Machine-learning estimates for materials that may not exist

According to ML-r2SCAN, Mg2Zn7 (space group R-3m) has an estimated Eg of 0.0 eV.
At the ML-QSGW level, CdBeGe2As4 (space group I-4, No. 82) shows an estimated Eg of 1.3 eV.